C2H6PdO6P2 (space group P-1) by ML-r²SCAN+rVV10 => estimated least direct gap slope with log volume 0.56 eV
W₃Ag₂Zn₃Nb₉Mn₉ (space group I4mm) by ML-DFT (r2SCAN) => permittivity at 633 nm (ε2) 28.9
CoGaInNb₃S₉ (space group P-3m1) by ML-DFT (r2SCAN) => interband ε2 (5 eV) 10.2
MoNbMnO₆ (space group P4₂nm) by ML-r²SCAN+U => log moment slope with log volume 0.21
BiRa₆Te₃Se₂ (space group C2/m) by ML-r²SCAN+rVV10 => elastic constant (C44) 24.6 GPa
La2YRh9 (space group R-3m) by ML-DFT (r2SCAN) => Debye temperature 274 K
AgNb₃Ca₉Na₂O₁₈ (space group R-3), evaluated at temperature T = 300 K by ML-DFT (r2SCAN) => lattice thermal conductivity in 100 nm grains 1.71 W/(m K)
Ca2CuMg2As3 (space group P63/mmc), neutral Mg vacancy, Mg-rich by ML-DFT (r2SCAN) => unrelaxed formation energy 2.63 eV
Ag2Ga2S3Se (space group C2) by ML-r²SCAN + spin-orbit coupling => conduction spin splitting 0.0 meV
AlSc₂N₃ (space group C2/m) by ML-hybrid DFT (HSE06) => estimated least direct gap 2.55 eV
ZnRhCo₂C (space group P4/mmm) by ML-DFT (r2SCAN) => rms Fermi velocity 2.45 ×10⁵ m/s
vanadium(III) oxybromide (space group Pmmn) by ML-r²SCAN+U+rVV10 => highest phonon frequency 680 cm-1
Hf3CuPd2Co3 (space group P-62m) by ML-DFT (r2SCAN) => elastic constant (C33) 232 GPa
ScHfGeC (space group P6₃mc) by ML-DFT (r2SCAN) => absorption of a small sphere in water (400 to 700 nm) 16.2 μm²/μm³
GeSrF₆ (space group P-1) by ML-DFT (r2SCAN) => zero point energy 55.9 meV/atom
Mo(100)/NbIr(101) junction by ML-r²SCAN+rVV10 => contact potential -0.45 eV